At the ML-DFT-r2SCAN level, Li5Pt (Cm) shows a reflectance at a wavelength of 550 nm of 67 %.
At the ML-DFT-r2SCAN level, La6Mg23C (#225) shows a reflectance at a wavelength of 550 nm of 68 %.
According to ML-DFT-r2SCAN, Nd2Pd21As6 (Fm-3m) has a reflectance at a wavelength of 550 nm of 48 %.
According to ML-DFT-r2SCAN, Ba2Zn (#139) has a reflectance at a wavelength of 550 nm of 56 %.